Predictions of a model fitted to DFT for possibly hypothetical materials (not calculations).

Crystal & Space group & Functional & Predicted min. direct gap (incl. SOC) [eV] \\
\hline
SrCaOsO6 & P312 & ML-HSE & 2.44 \\